Machine-learning estimates, not calculations

indium monophosphide (InP), nearest-neighbor H$_{i}$–K$_{i}$ pair; surrogate HSE06 hybrid DFT; complex binding energy (neutral defects, positive means attraction) 0.72 eV
zinc-blende Si$_{0.5}$Ge$_{0.5}$, nearest-neighbor Cd$_{Ge}$–P$_{Si}$ pair, ordered mixed crystal; estimated HSE06 hybrid DFT; complex binding energy (Fermi energy at the valence band edge, positive means attraction) 0.7 eV
c-boron nitride, nearest-neighbor Al$_{B}$–Sr$_{B}$ pair; surrogate HSE06 hybrid DFT; complex binding energy (Al$_{B}^{×}$ + Sr$_{B}$′ ⇌ (Al$_{B}$–Sr$_{B}$)′, positive means attraction) -0.16 eV
4H-SiC (P63mc), Cl on Si's site next to N on C's site; surrogate HSE06 hybrid DFT; complex binding energy (Cl$_{Si}^{×}$ + N$_{C}^{•}$ ⇌ (Cl$_{Si}$–N$_{C}$)$^{•}$, positive means attraction) 1.29 eV
elemental silicon (Si), nearest-neighbor Sb$_{Si}$–Se$_{Si}$ pair; ML-estimated HSE06 hybrid DFT; complex binding energy (Fermi energy at the conduction band edge, positive means attraction) 0.78 eV
gallium(III) antimonide (GaSb), nearest-neighbor As$_{Sb}$–H$_{i}$ pair; surrogate HSE06 hybrid DFT; complex binding energy (As$_{Sb}^{×}$ + H$_{i}^{•}$ ⇌ (As$_{Sb}$–H$_{i}$)$^{•}$, positive means attraction) 0.51 eV
bixbyite yttrium sesquioxide, nearest-neighbor Nb$_{Y}$–Cu$_{i}$ pair; ML-predicted HSE06 hybrid DFT; complex binding energy (Nb$_{Y}^{••}$ + Cu$_{i}^{•}$ ⇌ (Nb$_{Y}$–Cu$_{i}$)$^{•••}$, positive means attraction) -0.03 eV
tetragonal strontium titanium trioxide, nearest-neighbor Fe$_{Ti}$–Sc$_{Ti}$ pair; estimated HSE06 hybrid DFT; complex binding energy (Fe$_{Ti}^{•}$ + Sc$_{Ti}$′ ⇌ (Fe$_{Ti}$–Sc$_{Ti}$)$^{×}$, positive means attraction) 0 eV
diamond-cubic Ge (Fd-3m), Ga on Ge's site next to Zn on Ge's site; estimated HSE06 hybrid DFT; complex binding energy (Fermi energy at the conduction band edge, positive means attraction) -0.88 eV
HfSiO4 (I41/amd), Mg on Si's site next to a vacancy of Si; ML-predicted HSE06 hybrid DFT; complex binding energy (Mg$_{Si}^{•}$ + V$_{Si}^{×}$ ⇌ (Mg$_{Si}$–V$_{Si}$)$^{•}$, positive means attraction) 1.85 eV
zinc monoxide (ZnO), nearest-neighbor Nb$_{Zn}$–H$_{i}$ pair; ML-HSE06 hybrid DFT; complex binding energy (Fermi energy at the conduction band edge, positive means attraction) -0.33 eV
monoclinic zirconium(IV) oxide, nearest-neighbor Sc$_{Zr}$–Ni$_{i}$ pair; estimated HSE06 hybrid DFT; complex binding energy (Fermi energy at mid-gap, positive means attraction) 0.52 eV
β-Ga2O3 (C2/m), Sb on Ga's site next to interstitial Be; surrogate HSE06 hybrid DFT; complex binding energy (Fermi level at the host's own trapped hole's level, positive means attraction) -1.32 eV
ordered Hf$_{0.5}$Zr$_{0.5}$O$_{2}$ (Pc), nearest-neighbor Mg$_{Hf}$–Cu$_{i}$ pair, ordered mixed crystal; ML-estimated HSE06 hybrid DFT; complex binding energy (Mg$_{Hf}$′′ + Cu$_{i}$′ ⇌ (Mg$_{Hf}$–Cu$_{i}$)′′′, positive means attraction) 0.19 eV
2H-tungsten(IV) selenide (P6$_{3}$/mmc), nearest-neighbor Li$_{W}$–Fe$_{i}$ pair; surrogate HSE06 hybrid DFT; complex binding energy (Li$_{W}$′ + Fe$_{i}^{•}$ ⇌ (Li$_{W}$–Fe$_{i}$)$^{×}$, positive means attraction) 2.13 eV
monoclinic HfO2 (P21/c), K on Hf's site next to P on O's site; surrogate HSE06 hybrid DFT; complex binding energy (K$_{Hf}$′′′ + P$_{O}^{•••}$ ⇌ (K$_{Hf}$–P$_{O}$)$^{×}$, positive means attraction) 3.64 eV